Output of a DFT surrogate for known or invented materials (not simulated directly).

monoclinic TlGa$_3$Cl$_8$ in C2/m was studied in ML-r2SCAN+rVV10, where its predicted band-gap energy equals 4.1 eV.